Learned estimates of DFT results for possibly hypothetical materials (not calculations).

[ML-r²SCAN+rVV10 with HSE06 band edges] MgB2 (10-11)/PrOBr (001) interface (remark: this method failed a lab check; 4f levels left out): electron barrier = 1.09 eV
[ML-r²SCAN+rVV10 with HSE06 band edges] Ni2Si (001)/SrZnF4 (001) interface (remark: this method failed a lab check): electron barrier = 1.82 eV
[ML-r²SCAN+rVV10 with HSE06 band edges] Al (111)/Ca4Ta2O (001) [I4/mmm] interface (remark: this method failed a lab check): electron barrier = 0.55 eV
[ML-r²SCAN+rVV10 with HSE06 band edges] TiAl3 (101)/GaP (110) interface (remark: this method failed a lab check): electron barrier = 1.14 eV
[ML-r²SCAN+rVV10 with HSE06 band edges] Lu (10-10)/Ag2SiO3 (011) interface (remark: this method failed a lab check): electron barrier = 0.20 eV
[ML-r²SCAN+rVV10 with HSE06 band edges] IrO2 (100)/CrCl3 (0001) interface (remark: this method failed a lab check): electron barrier = 1.64 eV
[ML-r²SCAN+rVV10 with HSE06 band edges] Fm-3m Au(111) on P-3m1 ZrSe2(0001) (remark: this method failed a lab check): electron barrier = 0.18 eV
[ML-r²SCAN+rVV10 with HSE06 band edges] Hf (0001)/SrZnF4 (112) interface (remark: this method failed a lab check): electron barrier = 1.15 eV
[ML-r²SCAN+rVV10 with HSE06 band edges] VTc (100)/TeO3 (01-12) interface (remark: this method failed a lab check): electron barrier = -0.24 eV
[ML-r²SCAN+rVV10 with HSE06 band edges] Fm-3m Al(100) on R-3c AlF3(11-20) (remark: this method failed a lab check): electron barrier = 1.98 eV
[ML-r²SCAN+rVV10 with HSE06 band edges] YSe (100)/BaO (100) interface (remark: this method failed a lab check): electron barrier = -0.17 eV
[ML-r²SCAN+rVV10 with HSE06 band edges] Ho (10-10)/AgBr (110) interface, fit 2 (remark: this method failed a lab check; 4f levels left out): electron barrier = 0.11 eV
[ML-r²SCAN+rVV10 with HSE06 band edges] P-62m Yb3Si5(10-10) on C2/c Lu2SiO5(11-1) (remark: this method failed a lab check): electron barrier = 1.91 eV
[ML-r²SCAN+rVV10 with HSE06 band edges] CoGe2 (201)/RhF3 (01-12) interface (remark: this method failed a lab check): electron barrier = 1.56 eV
[ML-r²SCAN+rVV10 with HSE06 band edges] PrMg (110)/Sr2PdO3 (001) interface (remark: this method failed a lab check; 4f levels left out): electron barrier = 0.38 eV
[ML-r²SCAN+rVV10 with HSE06 band edges] P41212 Ti5Si4(001) on P-4m2 Ga2AsP(100) [zincblende (110)] (remark: this method failed a lab check): electron barrier = 1.06 eV
[ML-r²SCAN+rVV10 with HSE06 band edges] Zr3O (0001)/V2O5 (001) interface (remark: this method failed a lab check): electron barrier = 0.23 eV
[ML-r²SCAN+rVV10 with HSE06 band edges] TbTe (100)/SiO2 (101) [I-42d] interface (remark: this method failed a lab check; 4f levels left out): electron barrier = 2.45 eV
[ML-r²SCAN+rVV10 with HSE06 band edges] Y2C (10-14)/TiO2 (112) [I4_1/amd] interface (remark: this method failed a lab check): electron barrier = 0.16 eV
[ML-r²SCAN+rVV10 with HSE06 band edges] Fm-3m Cu(111) on Fd-3m MgAl2Se4(111) (remark: this method failed a lab check): electron barrier = 0.89 eV
[ML-r²SCAN+rVV10 with HSE06 band edges] P6422 TaSi2(0001) on F-43m BN(110) (remark: this method failed a lab check): electron barrier = 2.83 eV
[ML-r²SCAN+rVV10 with HSE06 band edges] CrB (111)/Li3Sb (100) interface (remark: this method failed a lab check): electron barrier = 0.70 eV
[ML-r²SCAN+rVV10 with HSE06 band edges] NbSe2 (0001)/trigonal Si3N4 (10-10) interface (remark: this method failed a lab check): electron barrier = 4.94 eV
[ML-r²SCAN+rVV10 with HSE06 band edges] V3Sb (100)/4H SiC (11-20) interface (remark: this method failed a lab check): electron barrier = 1.62 eV
[ML-r²SCAN+rVV10 with HSE06 band edges] Ag (111)/MgSiN2 (010) interface (remark: this method failed a lab check): electron barrier = 3.04 eV
[ML-r²SCAN+rVV10 with HSE06 band edges] P4/nmm ZrS(001) on Fd-3m C(110) (remark: this method failed a lab check): electron barrier = 4.12 eV
[ML-r²SCAN+rVV10 with HSE06 band edges] β-W (111)/Pr2O2Te (101) interface (remark: this method failed a lab check; 4f levels left out): electron barrier = 0.68 eV
[ML-r²SCAN+rVV10 with HSE06 band edges] ThNi2 (10-11)/Rh2S3 (100) interface (remark: this method failed a lab check): electron barrier = 0.40 eV
[ML-r²SCAN+rVV10 with HSE06 band edges] hexagonal C (0001)/LaAsTe (001) interface (remark: this method failed a lab check): electron barrier = 0.35 eV
[ML-r²SCAN+rVV10 with HSE06 band edges] Ag (100)/CuAlS2 (101) interface (remark: this method failed a lab check): electron barrier = 1.74 eV
[ML-r²SCAN+rVV10 with HSE06 band edges] hexagonal C (0001)/LaTaO4 (100) interface (remark: this method failed a lab check): electron barrier = 2.81 eV
[ML-r²SCAN+rVV10 with HSE06 band edges] PtCoO2 (01-12)/Sr2GeSe4 (100) interface (remark: this method failed a lab check): electron barrier = 1.31 eV